# Predictions of a model fitted to DFT for possibly hypothetical materials

Calculations on the GaP(110) [F$\bar{4}$3m]/LaYO$_{3}$(001) [Pnma] heterointerface with ML-r2SCAN+rVV10 with HSE06 band edges yield a valence offset (film less substrate) of 2.31 eV.

Calculations on the Li$_{2}$PdO$_{2}$(001) [Immm]/Sr$_{2}$GeSe$_{4}$(010) [Ama2] heterointerface with ML-r2SCAN+rVV10 with HSE06 band edges yield a valence offset (film less substrate) of -0.18 eV.

Calculations on the GaBO$_{3}$(10$\bar{1}$4) [R$\bar{3}$c]/CdSe(110) [F$\bar{4}$3m] heterointerface with ML-r2SCAN+rVV10 with HSE06 band edges yield a valence offset (film less substrate) of -2.97 eV.

Calculations on the Rb$_{2}$O(110) [Fm$\bar{3}$m]/Ga$_{2}$O$_{3}$(01$\bar{1}$2) [R$\bar{3}$c] heterointerface with ML-r2SCAN+rVV10 with HSE06 band edges yield a valence offset (film less substrate) of 2.14 eV.

Calculations on the CuI(11$\bar{2}$0) [P6$_{3}$mc]/Gd$_{2}$O$_{3}$(110) [Ia$\bar{3}$] heterointerface with ML-r2SCAN+rVV10 with HSE06 band edges (remark: 4f levels left out) yield a valence offset (film less substrate) of 2.11 eV.

Calculations on the Cs$_{2}$GeF$_{6}$(111) [Fm$\bar{3}$m]/ZnAl$_{2}$S$_{4}$(110) [Fd$\bar{3}$m] heterointerface with ML-r2SCAN+rVV10 with HSE06 band edges yield a valence offset (film less substrate) of -3.55 eV.

With ML-r2SCAN+rVV10 with HSE06 band edges, we obtain for F-43m GaP(110) on P2/c ZnWO4(010) a valence offset (film less substrate) of 2.88 eV.

With ML-r2SCAN+rVV10 with HSE06 band edges, we obtain for the InSb(100) [F$\bar{4}$3m]/LaCuOSe(100) [P4/nmm] heterointerface a valence offset (film less substrate) of 0.92 eV.

Calculations on Fm-3m PbS(100) on P21/c TaON(11-1) with ML-r2SCAN+rVV10 with HSE06 band edges yield a valence offset (film less substrate) of 2.11 eV.

Calculations on R-3m LiCoO2(10-14) on Fm-3m SnTe(100) with ML-r2SCAN+rVV10 with HSE06 band edges yield a valence offset (film less substrate) of -2.37 eV.

With ML-r2SCAN+rVV10 with HSE06 band edges, we obtain for the BaSb$_{2}$O$_{6}$(10$\bar{1}$1) [P$\bar{3}$1m]/Ca$_{4}$Sb$_{2}$O(001) [I4/mmm] heterointerface a valence offset (film less substrate) of -4.19 eV.

With ML-r2SCAN+rVV10 with HSE06 band edges, we obtain for the Ba$_{2}$Bi$_{2}$O$_{5}$(100) [P2$_{1}$/c]/Si(100) [Fd$\bar{3}$m] heterointerface a valence offset (film less substrate) of -1.47 eV.

With ML-r2SCAN+rVV10 with HSE06 band edges, we obtain for Pnma SrY2O4(001) on Fm-3m CaTe(100) a valence offset (film less substrate) of -2.49 eV.

Calculations on the BaO(100) [Fm$\bar{3}$m]/InP(110) [F$\bar{4}$3m] heterointerface with ML-r2SCAN+rVV10 with HSE06 band edges yield a valence offset (film less substrate) of -1.01 eV.

With ML-r2SCAN+rVV10 with HSE06 band edges, we obtain for Fm-3m NaCl(110) on Fd-3m ZnGa2O4(100) a valence offset (film less substrate) of -0.21 eV.

Calculations on R-3m Sb2Te3(0001) on Pnma ScAlO3(100) with ML-r2SCAN+rVV10 with HSE06 band edges yield a valence offset (film less substrate) of 3.04 eV.

With ML-r2SCAN+rVV10 with HSE06 band edges, we obtain for Amm2 KNbO3(010) on F-43m BAs(110) a valence offset (film less substrate) of -3.35 eV.

Calculations on the GaP(110) [F$\bar{4}$3m]/CuSbS$_{2}$(001) [Pnma] heterointerface with ML-r2SCAN+rVV10 with HSE06 band edges yield a valence offset (film less substrate) of 0.20 eV.

With ML-r2SCAN+rVV10 with HSE06 band edges, we obtain for Fm-3m Rb2S(111) on P42/mnm TiO2(100), fit 2 a valence offset (film less substrate) of 2.61 eV.

With ML-r2SCAN+rVV10 with HSE06 band edges, we obtain for R3m GeTe(11-20) on P63mc AlN(11-20) a valence offset (film less substrate) of 2.82 eV.

With ML-r2SCAN+rVV10 with HSE06 band edges, we obtain for the AgAlSe$_{2}$(101) [I$\bar{4}$2d]/SrBiO$_{3}$(10$\bar{1}$) [P2$_{1}$/c] heterointerface a valence offset (film less substrate) of 0.00 eV.

With ML-r2SCAN+rVV10 with HSE06 band edges, we obtain for I4/m Ba2CaWO6(101) on I4/mmm K2HgO2(001) a valence offset (film less substrate) of 0.53 eV.

With ML-r2SCAN+rVV10 with HSE06 band edges, we obtain for P21/c ZnAs2(100) on C2/m SrBi2O4(100) a valence offset (film less substrate) of 2.30 eV.

Calculations on the NaBr(110) [Fm$\bar{3}$m]/Sm$_{2}$O$_{2}$Te(103) [I4/mmm] heterointerface with ML-r2SCAN+rVV10 with HSE06 band edges (remark: 4f levels left out) yield a valence offset (film less substrate) of -2.99 eV.

With ML-r2SCAN+rVV10 with HSE06 band edges, we obtain for the Ba$_{2}$TiO$_{4}$(10$\bar{1}$) [P2$_{1}$/c]/SnSe(100) [Pnma] heterointerface a valence offset (film less substrate) of -2.81 eV.

Calculations on the BaTe(100) [Fm$\bar{3}$m]/Ca$_{2}$Ge(001) [Pnma] heterointerface with ML-r2SCAN+rVV10 with HSE06 band edges yield a valence offset (film less substrate) of -2.02 eV.

Calculations on the GaAs(100) [F$\bar{4}$3m]/SrMg$_{2}$As$_{2}$(0001) [P$\bar{3}$m1] heterointerface with ML-r2SCAN+rVV10 with HSE06 band edges yield a valence offset (film less substrate) of 0.57 eV.

Calculations on I-42d SiO2(101) on P-4m2 HgCdTe2(100) [zincblende (110)] with ML-r2SCAN+rVV10 with HSE06 band edges yield a valence offset (film less substrate) of -3.99 eV.

With ML-r2SCAN+rVV10 with HSE06 band edges, we obtain for Ia-3 Y2O3(110) on Pnna SnWO4(010) a valence offset (film less substrate) of -1.77 eV.

With ML-r2SCAN+rVV10 with HSE06 band edges, we obtain for the ScAlN$_{2}$(010) [Pmc2$_{1}$] [wurtzite (10-10)]/Cs$_{2}$O(10$\bar{1}$4) [R$\bar{3}$m] heterointerface, fit 2 a valence offset (film less substrate) of 0.33 eV.

Calculations on Pnma MoO3(100) on Fd-3m La2Sn2O7(100) with ML-r2SCAN+rVV10 with HSE06 band edges yield a valence offset (film less substrate) of -1.70 eV.

Calculations on Pnma LaGaO3(001) on I-42d AgGaS2(101) with ML-r2SCAN+rVV10 with HSE06 band edges yield a valence offset (film less substrate) of -2.02 eV.